Formula  Space group  System  Theory  Remark  Result
Al0.875Ga0.125As0.3125Sb0.6875/In0.25Al0.6875Ga0.0625As0.375P0.625 on GaAs(001)  -  -  ML-HSE06+SOC  this method failed a lab check  conduction band discontinuity ΔEc (positive if higher in the second layer) 0.0 eV
Na₂LiTi₂NbAl₂O₁₂  C2, No. 5  temp. 300 K  ML-r2SCAN  -  lattice thermal conductivity without isotope scattering 2.6 W/(m K)